Estimated by a model fitted to DFT

Within ML-predicted r2SCAN+rVV10, MgAg (110)/CaTe (100) (remark: this method failed a lab check: work of separation) is found to have a separation work of 0.61 J/m².